ML estimates:

When BaSi on AlGaN2(000-1) is calculated with ML-r2SCAN with HSE06 band edges (remark: this method failed a lab check), the n-type Schottky barrier is 2.3 eV. We ran ML-r2SCAN with HSE06 band edges on a TaNi₂/ZnTe(001) Schottky contact (remark: this method failed a lab check) and found that its n-type Schottky barrier is 1.4 eV. When ZrRu2 on InAlAs2(001) is calculated with ML-r2SCAN with HSE06 band edges (remark: this method failed a lab check), the n-type Schottky barrier is 0.5 eV. When ScGa2 on CdZnTe2(110) is calculated with ML-r2SCAN with HSE06 band edges (remark: this method failed a lab check), the n-type Schottky barrier is 0.5 eV. We ran ML-r2SCAN with HSE06 band edges on a Hf₅Si₃/Si(111) Schottky contact (remark: this method failed a lab check) and found that its n-type Schottky barrier is 0.4 eV. When a TaPt₂/CdS(101̄0) Schottky contact is calculated with ML-r2SCAN with HSE06 band edges (remark: this method failed a lab check), the n-type Schottky barrier is 0.3 eV. We ran ML-r2SCAN with HSE06 band edges on PdSb on InGaAs2(001) (remark: this method failed a lab check) and found that its n-type Schottky barrier is 0.0 eV. We ran ML-r2SCAN with HSE06 band edges on a Ti₂Cu₃/BeTe(001) Schottky contact (remark: this method failed a lab check) and found that its n-type Schottky barrier is 1.6 eV. When Hf2Si on Ge(110) is calculated with ML-r2SCAN with HSE06 band edges (remark: this method failed a lab check), the n-type Schottky barrier is 0.5 eV. When a VCoSi/c-BN(110) Schottky contact is calculated with ML-r2SCAN with HSE06 band edges (remark: this method failed a lab check), the n-type Schottky barrier is 3.0 eV. We ran ML-r2SCAN with HSE06 band edges on TaNi2 on SiGe(110) (remark: this method failed a lab check) and found that its n-type Schottky barrier is 0.6 eV. We ran ML-r2SCAN with HSE06 band edges on a VP₄/ZnTe(001) Schottky contact (remark: this method failed a lab check) and found that its n-type Schottky barrier is 1.5 eV. When LaZn5 on InAs(001) is calculated with ML-r2SCAN with HSE06 band edges (remark: this method failed a lab check), the n-type Schottky barrier is -0.6 eV. When a Ni₂Ga₃/α-Ga₂O₃(0001) Schottky contact is calculated with ML-r2SCAN with HSE06 band edges (remark: this method failed a lab check), the n-type Schottky barrier is 1.1 eV. When an YGa/AlSb(001) Schottky contact is calculated with ML-r2SCAN with HSE06 band edges (remark: this method failed a lab check), the n-type Schottky barrier is 0.7 eV. When an IrTe₂/AlGaN₂(0001̄) Schottky contact is calculated with ML-r2SCAN with HSE06 band edges (remark: this method failed a lab check), the n-type Schottky barrier is 3.1 eV. When a FeB₄/ZnO(0001) Schottky contact is calculated with ML-r2SCAN with HSE06 band edges (remark: this method failed a lab check), the n-type Schottky barrier is -0.6 eV. We ran ML-r2SCAN with HSE06 band edges on a Re/Si(001) Schottky contact (remark: this method failed a lab check) and found that its n-type Schottky barrier is 0.5 eV. When a LaTe/4H-SiC(0001̄) Schottky contact is calculated with ML-r2SCAN with HSE06 band edges (remark: this method failed a lab check), the n-type Schottky barrier is 2.6 eV. We ran ML-r2SCAN with HSE06 band edges on a MoRh₃/AlN(0001̄) Schottky contact (remark: this method failed a lab check) and found that its n-type Schottky barrier is 2.6 eV. When an Au/SiGe(110) Schottky contact is calculated with ML-r2SCAN with HSE06 band edges (remark: this method failed a lab check), the n-type Schottky barrier is 0.8 eV. We ran ML-r2SCAN with HSE06 band edges on a NbIr/Si(001) Schottky contact (remark: this method failed a lab check) and found that its n-type Schottky barrier is 0.5 eV. When a Mo₃Ge/β-Ga₂O₃(2̄01) Schottky contact is calculated with ML-r2SCAN with HSE06 band edges (remark: this method failed a lab check), the n-type Schottky barrier is 0.2 eV. We ran ML-r2SCAN with HSE06 band edges on a Ba/β-Ga₂O₃(001) Schottky contact (remark: this method failed a lab check) and found that its n-type Schottky barrier is -0.2 eV.